None of the values below was calculated or measured; each is a machine-learned estimate of what the named method would yield. Some random noise has been added.

This section concerns Se on Te's site next to interstitial Zn in zinc-blende CdTe (F-43m), whose complex binding energy for neutral pair from neutral constituents (positive if bound) in estimated HSE06 is 0.71 eV.
Based on estimated HSE06, the complex binding energy (energy released on pairing) for neutral pair from neutral constituents for a substitutional As impurity neighboring a substitutional vanadium impurity in diamond-cubic germanium is estimated at 1.1 eV.
Using estimated HSE06, we find that the pair binding energy (neutral defects, positive means attraction) for the hydrogen–hafnium complex ($\mathrm{H_{i}}$–$\mathrm{Hf_{Sn}}$) in tetragonal tin(II) oxide is about 1.6 eV.
When Co_{i}–Sn_{Si} in zinc blende SiGe (F-43m, alloy in an ordered configuration) is treated with estimated HSE06, the binding energy (neutral pair from neutral constituents, energy cost of separating the pair) is 0.2 eV.
For the Al_i defect at the interface of SiGe(110) with an overlayer of Cu (remark: an idealized interface), the best-site segregation energy (interface minus semiconductor interior) expected from estimated r2SCAN is -2.95 eV.
[estimated r2SCAN] The dopant segregation energy (positive if the dopant prefers the semiconductor interior to every interface site) for a single bismuth atom replacing Si at the junction of ScSi (CrB type) and SiGe(100) (remark: an idealized interface) is -0.9 eV.
Within estimated r2SCAN, the segregation energy (energy change on moving the dopant from inside the semiconductor to its most stable interface site) for the Ti/Si(100) interface with beryllium occupying one Si site (remark: an idealized interface) comes to -2.6 eV.
Our estimated r2SCAN+rVV10 estimate of the work of adhesion (energy per area to part the interface into relaxed surfaces, leaving the impurity where the energy is lower) for Al3Sc(111)/Sn-terminated 211 MAX-type Zr2SnC(0001) with a sheet density of 8.6e14 phosphorus atoms per cm² between film and substrate (remark: this method has passed no lab check, and failed one on pairs that react) is about 1.0 J/m2.
The value we adopt for the estimated HSE06 binding energy (positive if they attract) (between neutral defects) of a complex of Se incorporated on the Si sublattice and a Pd interstitial defect in zinc-blende Si0.5Ge0.5 (F-43m, alloy in an ordered configuration) is 0.8 eV.
In estimated HSE06, the cumulative binding energy associated with the dopant-decorated vacancy SnIn2V in silicon (remark: all defects neutral) is 4.51 eV.
The trap binding energy (last interstitial only, all species neutral, positive if trapped) obtained with estimated HSE06 for one silver atom in an interstitial position trapped by the ZnV cluster in diamond-cubic Ge is 3.0 eV.
